Approximate values from a learned model:

HoRh(110) (Pm-3m)/Pd<sub>3</sub>B(010) (Pnma) / ML-r2SCAN+rVV10 (remark: this method failed a lab check) / interfacial work of separation 3.30 J/m^2
Zr<sub>3</sub>AlN(001) (Cmcm)/GeTe(11-20) (R3m) / ML-r2SCAN+rVV10 (remark: this method failed a lab check) / interfacial work of separation 2.26 J/m^2
R-3c Al2O3(0001) on P63/mcm Ta5N6(10-10) / ML-r2SCAN+rVV10 (remark: this method failed a lab check) / interfacial work of separation 2.91 J/m^2
La(0001) (P6<sub>3</sub>/mmc)/Pt(111) (Fm-3m), fit 3 / ML-r2SCAN+rVV10 (remark: this method failed a lab check) / interfacial work of separation 4.55 J/m^2
Ta<sub>3</sub>AlC<sub>2</sub>(0001) (P6<sub>3</sub>/mmc)/CuInS<sub>2</sub>(110) (I-42d) / ML-r2SCAN+rVV10 (remark: this method failed a lab check) / interfacial work of separation 2.94 J/m^2
Fm-3m NaF(100) on F-43m InP(100), fit 2 / ML-r2SCAN+rVV10 (remark: this method failed a lab check) / interfacial work of separation 0.41 J/m^2
NiCl<sub>2</sub>(0001) (R-3m)/CdZnTe<sub>2</sub>(100) (P-4m2) [zincblende (110)] / ML-r2SCAN+rVV10 (remark: this method failed a lab check) / interfacial work of separation 0.16 J/m^2
SrNbO<sub>3</sub>(100) (Pnma)/RbLuO<sub>2</sub>(10-14) (R-3m) / ML-r2SCAN+rVV10 (remark: this method failed a lab check) / interfacial work of separation 1.10 J/m^2